Surrogate-model predictions

[surrogate r2SCAN+rVV10] film of ZrB2(0001) [P6/mmm] on NaBr(110) [Fm-3m] (remark: this method failed a lab check: work of separation): W_sep = 0.8 J/m2
[surrogate r2SCAN+rVV10] Ta(110) on MoC(10−11) (tungsten carbide structure) (remark: this method has passed no lab check, and failed one on pairs that react): W_sep = 5.15 J/m2
[surrogate r2SCAN+rVV10] film of FeRh(110) [Pm-3m] on YNi2(100) [Fd-3m]: W_sep = 3.78 J/m2
[surrogate r2SCAN+rVV10] film of Pt2Si(100) [I4/mmm] on Sr2Nb2O7(010) [Cmc21] (remark: this method failed a lab check: work of separation): W_sep = 0.97 J/m2
[surrogate r2SCAN+rVV10] film of Na(110) [Im-3m] on Mo2B(101) [I4/mcm]: W_sep = 1.44 J/m2
[surrogate r2SCAN+rVV10] film of BeAl2O4(100) [Pnma] on MgB4(001) [Pnma]: W_sep = 2.77 J/m2
[surrogate r2SCAN+rVV10] Cmcm ScGe(001) on Fm-3m Th(100): W_sep = 2.04 J/m2
[surrogate r2SCAN+rVV10] film of FeB(210) [Pnma] on Cd(10-10) [P63/mmc]: W_sep = 1.7 J/m2